Estimates for ideal, clean interfaces

{"compound": "Ba₂Nb₅O₉(001) with a Co₂MnGa(111) overlayer", "method": "estimated r2SCAN+rVV10", "work of separation [J/m²]": 2.12}
{"compound": "YB₁₂(100) with a Nb₃Ge(100) overlayer", "method": "estimated r2SCAN+rVV10", "work of separation [J/m²]": 5.34}
{"compound": "RbI(100) with an AlB2-type YSi₂(10-11) overlayer", "method": "estimated r2SCAN+rVV10", "remark": "this method failed a lab check: work of separation", "work of separation [J/m²]": 0.38}
{"compound": "Pd(111) with a LaBi(100) overlayer", "method": "estimated r2SCAN+rVV10", "work of separation [J/m²]": 2.62}
{"compound": "I4/mcm Co2B(101) on P-3m1 SrZn2As2(10-11)", "method": "estimated r2SCAN+rVV10", "remark": "this method failed a lab check: work of separation", "work of separation [J/m²]": 1.99}
{"compound": "CdF₂(110) with a Cu₃VS₄(110) overlayer", "method": "estimated r2SCAN+rVV10", "work of separation [J/m²]": 0.81}
{"compound": "Ir(111) with a Ti₂O(0001) overlayer", "method": "estimated r2SCAN+rVV10", "work of separation [J/m²]": 6.63}
{"compound": "YPt₃(100) with a Zr₅Ge₃(10-10) overlayer", "method": "estimated r2SCAN+rVV10", "work of separation [J/m²]": 4.82}